LaPd5 contact to GaN(0001) by ML-r2SCAN with HSE06 band edges (remark: this method failed a lab check) → barrier height ΦBn 0.97 eV